Properties predicted by machine learning for real and hypothetical materials (not simulated directly):

amorphous SiO2/HfO2 with a mixed-oxide dipole layer (50% Bi, 50% Gd, 3.6×10¹⁴ cations/cm²) was studied in ML-r2SCAN (remark: a learned potential made the glass; this method failed a lab check; the HfO2 is largely crystalline), where its gate threshold voltage shift equals -0.619 V.
ZrAl2TcGe2O11 (P1) was studied in ML-r²SCAN+U, with HSE06's ε∞, where its low-frequency dielectric constant equals 15.1.
Within ML-r²SCAN, from the Fermi surface, Cu4CrS4 (I-42m) is found to have an average plasma frequency ωp of 1.37 eV.
LaBiHf2O7 (P3_121) was studied in ML-r2SCAN (remark: without LO-TO splitting), where its ω_max(Γ) equals 754 cm⁻¹.
a Ti2Pd3 contact on AlN(0001) was studied in ML-r²SCAN with HSE06 band edges (remark: this method failed a lab check), where its electron Schottky barrier equals 2.88 eV.
LiGaSe2(112) (P-4m2) was studied in ML-r²SCAN+rVV10, where its surface energy γ equals 0.54 J m⁻².
The point defect H_i in Ge3Ir2S3 (R-3) (in the growth that favours it most) was studied in ML-r²SCAN with HSE06 band edges (remark: further charges may be stable), where its formation energy (EF = Eg/2) equals 1.47 eV.
SrAuGe2 (Cmcm) was studied in ML-r2SCAN, where its enthalpy of formation equals -0.54 eV per atom.
Within ML-r2SCAN, PbHS (P2_1/c) is found to have a shear modulus G of 8.8 GPa.
Interstitial rubidium (Rb_i) diffusion in RbF2 (I4_1/amd) (ion charge: 2, path: the easiest) was studied in ML-r²SCAN on a learned potential's paths, where its migration barrier equals 0.31 eV.
BaPb/a-Al2O3 was studied in ML-r2SCAN (remark: a learned potential made the glass; this method failed a lab check), where its EWF equals 3.28 eV.
Within ML-r2SCAN, SrZn3Ti4O12 (Im-3) is found to have an electron effective mass of 0.93 m_e.
Within ML-r²SCAN+rVV10, a film of MgI2(0001) on RbF(100) (remark: this method failed a lab check) is found to have a work per unit area to separate the interface into two free surfaces of 0.15 J m⁻².
Within ML-r²SCAN+rVV10, CuSnIrS4 (P4_122) is found to have a bulk modulus B0 of 105 GPa.
Mg5InSb4(10-13) (P-3m1) was studied in ML-r²SCAN+rVV10, where its work function Φ equals 4.28 eV.
amorphous Si42Sc41Al17 oxide was studied in ML-r2SCAN (remark: a learned potential made the glass), where its energy of formation per atom equals -3.25 eV per atom.
Within ML-r2SCAN, the neutral point defect V_O in Pb3TiO5 (Pmmn) (O-rich) is found to have an E_f of 4.07 eV.
C15H13Cl3LuN3O (P-1) was studied in ML-GW (G0W0@HSE06), where its estimated Eg equals 5.16 eV.
a Cd(10-10) contact to ML PtSe2 was studied in ML-r²SCAN+rVV10 with HSE06 band edges (remark: this method failed a lab check), where its electron Schottky barrier equals 0.68 eV.
amorphous Sb40Ge5Te55 was studied in ML-r²SCAN+rVV10 (remark: a learned potential made the glass), where its ΔE_form equals 0.03 eV per atom.
a-Zr0.34Al0.32Mg0.27Hf0.07Ox was studied in ML-r²SCAN+rVV10 (remark: a learned potential made the glass), where its mass density (ρ) equals 4.63 g/cc.
LaScO3(001) covered by Al3Sc(111) was studied in ML-r²SCAN+rVV10 (remark: this method failed a lab check), where its reversible work per unit area to separate the interface into two free surfaces equals 1.39 J m⁻².
Within ML-r²SCAN+D3, a-Ga–Ge–Te–Se (16 at.% Ga, 27 at.% Ge, 9 at.% Te and 48 at.% Se) (remark: a learned potential made the glass) is found to have an estimated Eg excluding tail states of 1.58 eV.
a film of Ni2Si(100) on LuTaO4(010) was studied in ML-r²SCAN+rVV10 (remark: this method failed a lab check), where its work per unit area to separate the interface into two free surfaces equals 1.18 J m⁻².